compound, symmetry, case, method, remark, result
Sc6GeS5, P6322, -, ML-r2SCAN, -, resistivity ρ at 300 K 35.6 μΩ·cm
In₃GaO₆, "R3̄c, rhombohedral", "O diffusion via vacancies, ion charge: -2, path: the easiest", ML-HSE06 on a learned potential's paths, -, migration barrier 0.99 eV
laitakarite (Bi₄Se₂S), -, -, ML-r2SCAN, -, shear modulus 15.5 GPa
ZnGeAsP, "Cc, monoclinic", -, ML-r²SCAN+rVV10, -, conduction-band effective mass 0.256 m0
Nb₄O₅(100) grown on Pt₂Si₃(0001), -, -, ML-r²SCAN+rVV10, this method failed a lab check, work of separation W_sep 3.20 J/m^2
Zr5Si3 on O-terminated diamond(001), -, -, ML-r2SCAN, -, interfacial energy γ -4.53 J/m^2
BaCa₂O₃, "P6₃/mmc, hexagonal", "vacancy on the Ca sublattice, under the most favorable growth conditions for the defect", ML-r²SCAN with HSE06 band edges, further charges may be stable, formation energy (EF = Eg/2) 0.45 eV
"In₂O₃–SnO₂–SiO₂–HfO₂ glass (27.4 mol% In₂O₃, 31.8 mol% SnO₂, 26.8 mol% SiO₂, 14 mol% HfO₂)", -, -, ML-r²SCAN+rVV10, a learned potential made the glass, material density 6.18 g/cm3
GaBi, "F4̄3m, cubic", -, ML-r2SCAN, -, estimated electronic band gap 0.00 eV
Re₂IrB₆(110) surface, "Pmmn, orthorhombic", -, an ML model of the study of adsorption in HSE06 (starting from r²SCAN's structures), -, HSE06 adsorption energy of CO -2.16 eV
platinum silicide (100) grown on calcium oxide (100), -, -, ML-r²SCAN+rVV10, this method failed a lab check, work of separation W_sep 1.54 J/m^2
Y2Cr2O7, C2/m, "V on Cr's site, in the growth that favours it most", ML-r²SCAN with HSE06 band edges, further charges may be stable, formation energy (EF = Eg/2) 0.34 eV